ML estimates for possibly hypothetical materials.

ML-DFT (r2SCAN) run on Al3 La1 Ni1 Tb3 in Pccm finished: plasma frequency = 2.3 eV
ML-hybrid DFT (HSE06) run on a-(SiO2)0.871(Al2O3)0.075(MgO)0.054 (remark: a learned potential made the glass) finished: estimated Eg (with band tails) = 6.0 eV
ML-hybrid DFT (HSE06) run on Al1 O5 Se1(001) in P-1, from the bulk band edges finished: ionisation energy = 9.4 eV
ML-r²SCAN+rVV10 run on F1 Ge13 H20 N1 O2 in P-1 finished: effective mass of a hole (m*h) = 2.9 mₑ
ML-r²SCAN+U+rVV10 run on Co3 Mg1 Ni2 O11 Zn2 in R-3m finished: estimated bandgap = 0.1 eV
ML-r²SCAN+rVV10 run on monolayer PtTe2/RuAl (110) finished: unrelaxed work of separation W_sep = 1.9 J m-2
ML-DFT (r2SCAN) run on Ge5 O30 Pa4 Sn6 in C2 finished: electronic contribution to the dielectric constant from r2SCAN = 4.6
ML-DFT (r2SCAN) run on ordered CaTe0.5S0.5(21-34) in R-3m, from the bulk band edges finished: ionisation energy = 4.6 eV
ML-r²SCAN+rVV10 run on W(110) on BaO-ended BaZrO3(001) (cubic perovskite structure) (remark: this method failed a lab check) finished: ideal work of separation = 1.0 J m-2
ML-r²SCAN with HSE06 band edges run on AlVO4 in P-1, F on O's site, in the growth that favours it most (remark: further charges may be stable) finished: midgap formation energy = 0.5 eV
ML-hybrid DFT (HSE06) run on ordered Hf0.875Zr0.125Ge2N4 in P-3m1, antisite nitrogen on the germanium sublattice (remark: further charges may be stable) finished: (+1/0) donor level above the valence band = 1.2 eV
ML-r²SCAN+U+rVV10 run on Gd2 Mn9 O42 W7 in P1 finished: modulus of rigidity (G) = 47 GPa